{"formula": "Al7GaIn24P32", "sg": "I41md", "case": "at T = 300 K", "xc": "ML-r2SCAN", "isotopically pure lattice thermal conductivity [W m-1 K-1]": 19}
{"formula": "BeEr6N12Sn3Zn2", "sg": "P1", "xc": "ML-r2SCAN", "r2SCAN-BTE orientationally averaged lattice thermal conductivity at 300 K in the isotopically pure limit [W m-1 K-1]": 5}
{"formula": "Ba2OP2Zn2", "sg": "C2/m", "case": "at T = 300 K", "xc": "ML-r2SCAN", "isotopically pure lattice thermal conductivity [W m-1 K-1]": 2.8}
{"formula": "Bi2O2Te", "sg": "R3m", "case": "at T = 300 K", "xc": "ML-r²SCAN+rVV10", "isotopically pure lattice thermal conductivity [W m-1 K-1]": 1.6}
{"formula": "GaInSTe3Zn", "sg": "P1", "case": "at T = 300 K", "xc": "ML-r²SCAN+rVV10", "isotopically pure lattice thermal conductivity [W m-1 K-1]": 5}
{"formula": "NbO6RbSnSr", "sg": "F-43m", "case": "temperature: 300", "xc": "ML-r2SCAN", "r2SCAN-BTE orientationally averaged lattice thermal conductivity at 300 K in the isotopically pure limit [W m-1 K-1]": 6}
{"formula": "Co3Cr4P6S24", "sg": "P-1", "case": "at T = 300 K", "xc": "ML-r²SCAN+U", "isotopically pure lattice thermal conductivity [W m-1 K-1]": 4}
{"formula": "GdKMg6S6Se2", "sg": "R-3m", "case": "temperature: 300", "xc": "ML-r2SCAN", "r2SCAN-BTE orientationally averaged lattice thermal conductivity at 300 K in the isotopically pure limit [W m-1 K-1]": 9}
{"formula": "K4NaAuP2", "sg": "P63/mmc", "xc": "ML-r2SCAN", "r2SCAN-BTE orientationally averaged lattice thermal conductivity at 300 K in the isotopically pure limit [W m-1 K-1]": 1.0}
{"formula": "NiO9Ti3Zn2", "sg": "P-3", "case": "temperature: 300", "xc": "ML-r2SCAN", "r2SCAN-BTE orientationally averaged lattice thermal conductivity at 300 K in the isotopically pure limit [W m-1 K-1]": 6}
{"formula": "NiO8Se2Sr", "sg": "C2/m", "case": "at T = 300 K", "xc": "ML-r²SCAN+U", "isotopically pure lattice thermal conductivity [W m-1 K-1]": 1.7}
{"formula": "La3TaO7", "sg": "P21/c", "case": "temperature: 300", "xc": "ML-r2SCAN", "r2SCAN-BTE orientationally averaged lattice thermal conductivity at 300 K in the isotopically pure limit [W m-1 K-1]": 2.3}
{"formula": "Ca3O3S4Ti2", "sg": "P63", "case": "at T = 300 K", "xc": "ML-r2SCAN", "isotopically pure lattice thermal conductivity [W m-1 K-1]": 1.8}
{"formula": "Ag2CdSiTe4", "sg": "I-4", "xc": "ML-r²SCAN+rVV10", "r2SCAN-BTE orientationally averaged lattice thermal conductivity at 300 K in the isotopically pure limit [W m-1 K-1]": 0.7}
{"formula": "MgZnCd6Te4S4", "sg": "Cc", "case": "at 300 K", "xc": "ML-r²SCAN+rVV10", "isotopically pure lattice thermal conductivity [W m-1 K-1]": 3.2}
{"formula": "FS2ScSr", "sg": "P21", "case": "temperature: 300", "xc": "ML-r2SCAN", "r2SCAN-BTE orientationally averaged lattice thermal conductivity at 300 K in the isotopically pure limit [W m-1 K-1]": 2.2}
{"formula": "MgTa2O5", "sg": "Pmm2", "case": "at 300 K", "xc": "ML-r2SCAN", "isotopically pure lattice thermal conductivity [W m-1 K-1]": 8}
{"formula": "Hf4MgO9", "sg": "C2/m", "xc": "ML-r2SCAN", "r2SCAN-BTE orientationally averaged lattice thermal conductivity at 300 K in the isotopically pure limit [W m-1 K-1]": 6}
{"formula": "O3Rb2Zn2", "sg": "P21/c", "case": "at T = 300 K", "xc": "ML-r2SCAN", "isotopically pure lattice thermal conductivity [W m-1 K-1]": 1.6}
{"formula": "BaInNO", "sg": "Pmc21", "case": "at T = 300 K", "xc": "ML-r2SCAN", "isotopically pure lattice thermal conductivity [W m-1 K-1]": 4}
{"formula": "Bi2BrO4Yb", "sg": "P4/mmm", "case": "at T = 300 K", "xc": "ML-r2SCAN", "isotopically pure lattice thermal conductivity [W m-1 K-1]": 8}
{"formula": "O5Ra2Sc2", "sg": "Cmce", "xc": "ML-r2SCAN", "r2SCAN-BTE orientationally averaged lattice thermal conductivity at 300 K in the isotopically pure limit [W m-1 K-1]": 1.9}
{"formula": "La4TeS5", "sg": "C2/m", "xc": "ML-r2SCAN", "r2SCAN-BTE orientationally averaged lattice thermal conductivity at 300 K in the isotopically pure limit [W m-1 K-1]": 2.4}
{"formula": "LuO4Sb", "sg": "Cmmm", "case": "at T = 300 K", "xc": "ML-r2SCAN", "isotopically pure lattice thermal conductivity [W m-1 K-1]": 24}
{"formula": "VH28C20", "sg": "P21/c", "case": "temperature: 300", "xc": "ML-r²SCAN+rVV10", "r2SCAN-BTE orientationally averaged lattice thermal conductivity at 300 K in the isotopically pure limit [W m-1 K-1]": 1.8}
{"formula": "Sr2Dy2CuAuTe3S3", "sg": "P21/m", "case": "temperature: 300", "xc": "ML-r²SCAN+rVV10", "r2SCAN-BTE orientationally averaged lattice thermal conductivity at 300 K in the isotopically pure limit [W m-1 K-1]": 0.8}
{"formula": "LiZrCoSn", "sg": "F-43m", "case": "temperature: 300", "xc": "ML-r2SCAN", "r2SCAN-BTE orientationally averaged lattice thermal conductivity at 300 K in the isotopically pure limit [W m-1 K-1]": 16}
{"formula": "NbNi2ScSn2", "sg": "Pmn21", "case": "at T = 300 K", "xc": "ML-r2SCAN", "isotopically pure lattice thermal conductivity [W m-1 K-1]": 11}
{"formula": "CdK2Np3O12", "sg": "C2/m", "case": "at T = 300 K", "xc": "ML-r2SCAN", "isotopically pure lattice thermal conductivity [W m-1 K-1]": 1.6}
{"formula": "LiMoAsS", "sg": "R3m", "case": "at 300 K", "xc": "ML-r²SCAN+rVV10", "isotopically pure lattice thermal conductivity [W m-1 K-1]": 16}
{"formula": "LaB2O4F", "sg": "P-1", "xc": "ML-r²SCAN+rVV10", "r2SCAN-BTE orientationally averaged lattice thermal conductivity at 300 K in the isotopically pure limit [W m-1 K-1]": 4}
{"formula": "BiGa4N5", "sg": "P21", "case": "temperature: 300", "xc": "ML-r2SCAN", "r2SCAN-BTE orientationally averaged lattice thermal conductivity at 300 K in the isotopically pure limit [W m-1 K-1]": 20}